Estimates, from a fitted model

# ML-estimated band-gap energy [eV]; ML-estimated room-temperature thermal conductivity [W m⁻¹ K⁻¹]; ML-estimated heat of formation [eV atom⁻¹]; ML-estimated volume per atom [Å³ per atom]
Lu0.98Bi0.02AsO4 = 5.5, 8.1, -2.67, 12.65
Zn5.7GaSn0.3O8 = 3.1, 9.8, -1.87, 11.75
Mn2Ag2BaGeO11 = 1.3, 1.28, -1.42, 14.44
CsTiPO5 (Pna21) = 3.3, 1.93, -2.86, 14.70
Ba(LaSe2)2 = 2.2, 1.07, -2.31, 28.6
C0.94N0.06 = 1.8, 72, 0.06, 9.07
InHoO3 = 3.7, 9.5, -2.93, 13.90
LuNaRb2Br6 = 5.6, 0.63, -2.10, 34.3
Cu2Sn0.65Si0.35S3 = 1.4, 1.73, -0.47, 19.28
Fe2Mn2O5 = 1.7, 6.8, -1.85, 10.97
Zn3K2Te4 = 2.5, 0.96, -0.81, 31.1
cubic BeAs2 (Pa-3, cubic) = 1.2, 19.1, -0.24, 18.71
Al23As0.15Sb49.85 = 0.64, 4.92, -0.16, 27.0
W0.96Te0.04O3 = 2.8, 7.4, -2.13, 13.64
YTe2PO8 = 4.4, 1.59, -2.22, 13.95
LaCrGeO5 (Pbam) = 3.0, 3.43, -2.75, 12.01
ZnAgP = 0.8, 1.75, -0.18, 17.21
CsSmTe2 = 2.2, 1.13, -1.62, 40.1
magnesium cobalt sulfide = 1.0, 4.85, -0.77, 16.87
Ti3O3Br0.05N1.95 = 1.9, 5.8, -2.55, 11.33
In3As1.4P1.6 = 0.9, 18.1, -0.33, 26.4
Eu3LiSr6Sb4O21 = 3.4, 2.94, -2.83, 13.70
AgNdBaTe3 = 1.5, 0.83, -1.43, 32.7
Ca4Hf0.4Zr0.6N4 = 2.3, 2.77, -1.34, 16.50